- LaSc2 [Fd-3m], (3 1 1) facet: ML-r²SCAN surface energy γ 1.03 J/m²
- Ge2TaO6 [P2_1/c]: ML-r²SCAN static dielectric constant κ 16.0
- amorphous 80.2HfO2–10.2Al2O3–6.6In2O3–3La2O3 (mol%): ML-r²SCAN (remark: a learned potential made the glass) static dielectric constant ε_0 17.5
- AgZnRhF6 [P-31c]: ML-r²SCAN electron effective mass 5.8 m_0
- W35B28Co37 amorphous alloy: ML-r²SCAN (remark: a learned potential made the glass; the modulus is about 15% above a fully relaxed glass's) elastic modulus 249 GPa
- In0.5Ga0.5Sb/Al0.3125Ga0.6875As0.375Sb0.625 on In0.125Al0.875Sb(001): ML-HSE06 with spin–orbit coupling (remark: this method failed a lab check) CBO (second layer relative to the first layer) 0.00 eV
- Ag2GaAlTe4 [I-4], Se on Te's site: ML-r²SCAN+rVV10 with HSE06 band edges (remark: further charges may be stable) acceptor ionization energy (0/−) 1.61 eV
- largely disordered CaMo on amorphous HfO2: ML-r²SCAN (remark: a learned potential made the glass; this method failed a lab check) effective work function 3.33 eV
- La4GdTh3C5 [P4_2/m]: ML-r²SCAN+rVV10 predicted energy gap 0.00 eV
- CoNi2Au [P4/mmm]: ML-r²SCAN predicted energy gap 0.00 eV
- Ti2Bi [Pnnm]: ML-r²SCAN electron-phonon resistivity at 300 K 100 μΩ cm
- nickel subsulfide (21-31) contact on antimony selenide (100): ML-r²SCAN+rVV10 with HSE06 band edges (remark: this method failed a lab check) E_c − E_F at the interface 0.38 eV
- Sm3NbO7 [P2_1/c]: ML-r²SCAN shear modulus G 76 GPa
- ScNiGe [P4/mmm]: ML-r²SCAN (remark: without LO-TO splitting) top zone-centre optical mode 274 cm^-1
- a-Ge45As15Se35Sb5: ML-r²SCAN+rVV10 (remark: a learned potential made the glass) density ρ 4.92 g/cc
- In3Co3Ti6O16 [P21], (100) surface: ML-r²SCAN ionization potential (IP) 4.49 eV
- TiBN2 [Pmc2_1], (1 0 0) facet: ML-r²SCAN electron work function 3.61 eV
- SrZrO3 [Cmcm], (1 1 2) facet, from the bulk band edges: ML-HSE ionization potential (IP) 6.04 eV
- bilayer CaCl2: ML-r²SCAN+rVV10 (remark: this method failed a lab check) work of separation 0.194 J/m²
- Ba3In8Ge3 [Immm], (112) surface: ML-r²SCAN surface energy γ 0.49 J/m²
- Pt3Mn [Fmmm], (1 1 1) facet: ML-RPBE RPBE-calculated adsorption energy E_ads for CO -1.46 eV
- antimony (0001)–1L germanium monosulfide interface: ML-r²SCAN+rVV10 work of adhesion W_adh for rigid separation 0.32 J/m²
- MgHg2Se3 [Cmc21], (010) surface, from the bulk band edges: ML-r²SCAN+rVV10 ionization potential (IP) 5.98 eV
- amorphous Si89Al11 oxide: ML-r²SCAN+rVV10 (remark: a learned potential made the glass) elastic modulus 71 GPa
- Cu2FeSnS4 [P-1], interstitial Sn, in the growth that favours it most: ML-r²SCAN+rVV10 with HSE06 band edges (remark: further charges may be stable) formation energy ΔE_f with the Fermi level at the center of the bandgap 2.61 eV
- WMoSe4 [Pmma], (0 1 0) facet: ML-r²SCAN ionization potential (IP) 5.26 eV
- BeZn3Te4 [I-42m], Zn_i, at the defect's most favorable μ limit: ML-r²SCAN+rVV10 with HSE06 band edges (remark: further charges may be stable) formation energy ΔE_f with the Fermi level at the center of the bandgap 2.89 eV
- Ag2HgThHf4O12 [Immm]: ML-r²SCANh ε_∞ 4.71
- amorphous Ti59Hf21Ta20 oxide: ML-r²SCAN+rVV10 (remark: a learned potential made the glass) elastic modulus 120 GPa
- CsPt2Al [P4/mmm], (0 0 1) facet: an ML model of the study of adsorption in HSE06+D4 (starting from r²SCAN's structures) HSE06+D4 adsorption energy of fluorine -0.91 eV
- Sc3Hf2Ge3 [P6_3/mcm], (11-20) facet: ML-GGA-PBEsol electron work function 3.96 eV
- Ir2MnO4 [Imma]: ML-r²SCAN+U+rVV10 formation energy -1.08 eV/atom